Q: What does ML-r2SCAN give for Al and Ta on each other's sites in AlO9Ta3 in C2/c, #15 (charge: 0)?
A: The formation energy of a close antisite pair is 1.73 eV.